| Compound | Symmetry | System | Theory | Remark | Result |
|---|---|---|---|---|---|
| CrH3S3 | #14 | - | ML-r2SCAN+rVV10 | - | hole eff. mass 3.0 m0 |
| Be2CuNb(100) surface | #225 | - | ML-PBEsol | - | electron work function 4.5 eV |
| Ag2GaO4Tl(121) surface | #82 | - | ML-r2SCAN+rVV10 | - | γ_surf 0.9 J m-2 |
| BiO4Ta | #52 | neutral O vacancy, O-rich regime | ML-r2SCAN0 | - | defect formation energy 4.4 eV |
| ilmenite-type CoO3Ti(22-43) surface | - | - | an ML model of the study of adsorption in HSE06+D4 (starting from r2SCAN's structures) | - | ΔE_ads(CO) at the HSE06-D4 level -0.6 eV |
| BiSrTi | #139 | - | ML-r2SCAN+rVV10 | - | bulk modulus B0 47 GPa |
| IrMoV2 | #225 | - | ML-r2SCAN | - | electron-phonon resistivity at 300 K 25 μΩ cm |
| H6RbSr2Tc | #225 | - | ML-HSE06 | - | predicted band-gap energy 2.7 eV |
| Co3ZnC | Pm-3m | neutral Co vacancy, Co-rich | ML-r2SCAN | - | defect formation energy 0.9 eV |
| film of RhIn on GaN(000-1) | - | - | ML-r2SCAN with HSE06 band edges | this method failed a lab check | n-type Schottky barrier height 2.0 eV |
| C3Ti2V2 | #205 | - | ML-r2SCAN | - | ΔEf -0.8 eV per atom |
| CaCdF6Rb2 | #124 | - | ML-r2SCAN | without LO-TO splitting | highest Γ-point phonon frequency 497 cm^-1 |
| a-Ti0.56Mg0.38B0.06OxNy (N/(N+O) = 0.5) | - | - | ML-r2SCAN+rVV10 | a learned potential made the glass | Young's modulus (Y) 141 GPa |
| roterbärite (BiCuPdSe3) | - | Se-site P | ML-DD-RSH-CAM | further charges may be stable | ε(-/0) − Ev 0.1 eV |
| amorphous Y/B-doped SiO2 (13 cation % Y and 11 cation % B) | - | - | ML-r2SCAN+rVV10 | a learned potential made the glass | Young's modulus (Y) 62 GPa |
| β-(In0.125Ga0.875)2O3/β-AlGaO3 heterostructure (substrate: β-Al1.5Ga0.5O3(010)) | - | - | an ML model of a dielectric-dependent hybrid with spin–orbit coupling | this method failed a lab check | ΔEc (β-AlGaO3 relative to β-In0.25Ga1.75O3) 1.5 eV |